| formula | symmetry | case | functional | result |
|---|---|---|---|---|
| Ru3Mo2Pu(110) slab | P4/mmm | - | ML-RPBE | DFT-RPBE adsorption energy E_ads of H -0.70 eV |
| Bi2ScRh3(0001) slab | P6/mmm | - | ML-RPBE | DFT-RPBE adsorption energy E_ads of H -0.46 eV |
| CrCeOSe2(110) slab | C2/m | - | ML-r2SCAN meta-GGA | adsorption energy E_ads of H at the r2SCAN level -0.20 eV |
| GaMgS2Cl(10-10) slab | P321 | - | ML-RPBE | DFT-RPBE adsorption energy E_ads of O 1.50 eV |
| Ga5Lu3O12 garnet(110) slab | - | - | an ML model of the study of adsorption in HSE06 (starting from r²SCAN's structures) | energy of hydrogen adsorption with the Heyd–Scuseria–Ernzerhof (HSE06) functional -1.37 eV |
| Pd2Mo(001) slab | P2/m | - | ML-RPBE | adsorption energy of CO calculated with the RPBE functional -1.01 eV |
| La4YGa5 | P4/mmm | (001) surface | ML-r2SCAN meta-GGA | adsorption energy E_ads of H at the r2SCAN level -0.57 eV |
| AuSn3Te4 | R3m | (31-42) surface | ML-RPBE | DFT-RPBE adsorption energy E_ads of N 1.84 eV |